ML estimates for possibly hypothetical materials (not simulated directly):

Formula  Symmetry  System  Method  VBM depth below vacuum [eV]
Sr3BiAs3(1 0 0) surface  P2_13  -  ML-r2SCAN+rVV10  3.8
LuInO3(11-20) surface  P6_3cm  -  ML-DFT-r2SCAN  6.0
orthorhombic antiperovskite Ba3GeO(2 1 0) surface  -  -  ML-DFT-r2SCAN  2.0
MgInAlO4(1 1 -1) surface  P2/m  -  ML-DFT-r2SCAN  6.2
Sn2C2S6(1 0 0) surface  P1  -  ML-r2SCAN+rVV10  5.7
LiAg2Au2F12(0 1 1) surface  P2_1/c  -  ML-DFT-r2SCAN  8.5
Ca2Mn3CrF12  P-31m  (10-11) surface  ML-r2SCAN+U  5.0
C20H11Br2NO2  P-1  (110) surface  ML-r2SCAN+rVV10  5.6
Ag3VO4(1 1 1) surface  P-43n  -  ML-DFT-r2SCAN  5.8
Bi5Al3Cl12  R-3c  (11-20) surface  ML-r2SCAN+rVV10  6.3
Fe4Ga2O9(0001) surface  P-3c1  -  ML-DFT-r2SCAN  5.4
Ga4GeSb2S(1 0 2) surface  I-42m  -  ML-r2SCAN+rVV10  4.9
Y2Ge2O7(2 0 -1) surface  P2_1/m  -  ML-r2SCAN+rVV10  7.1
Cs2CoAsSe4  I-4  (110) surface  ML-DFT-r2SCAN  4.2
GdSc2O4F(1 1 -1) surface  P2_1/c  -  ML-DFT-r2SCAN  6.2
Ba2LaV3O9(1 2 0) surface  P2/c  -  ML-DFT-r2SCAN  3.3
Sr2S3(1 0 0) surface  I4_1md  -  ML-DFT-r2SCAN  4.3
Zn2H5Cl(0 0 1) surface  P2_1/m  -  ML-DFT-r2SCAN  7.2
CaHf4O9(1 0 0) surface  C2/m  -  ML-DFT-r2SCAN  6.0
ZrO2(0 0 1) surface  P-42_1m  -  ML-DFT-r2SCAN  7.7
Se3Sn2Sb3P6(1 1 0) surface  I-43m  -  ML-DFT-r2SCAN  5.1
AmInO3(1 2 1) surface  Pnma  -  ML-DFT-r2SCAN  4.9
LiCa2ReO6  Fm-3m  (111) surface  ML-r2SCAN+rVV10  5.3
CsRb5Te4MoSe(1 1 1) surface  P2_1  -  ML-r2SCAN+rVV10  2.9
MgGa2N2(10-14) surface  R-3m  -  ML-DFT-r2SCAN  3.9
ZnCr2O7(0 0 1) surface  Pmmn  -  ML-r2SCAN+U  8.7
Mg2HgO3(0 1 0) surface  Pmmn  -  ML-DFT-r2SCAN  5.3
Na4HgI4  I4/m  (110) surface  ML-r2SCAN+rVV10  5.9
TiO2(1 0 1) surface  C2/c  -  ML-DFT-r2SCAN  8.0
RbThAgPt3Se4S2(-1 2 1) surface  P-1  -  ML-r2SCAN+rVV10  4.9
Co15O16(0 2 -3) surface  P-1  -  ML-r2SCAN+U+rVV10  4.9
KThSb2O3N3(0 0 1) surface  C2/m  -  ML-r2SCAN+rVV10  3.4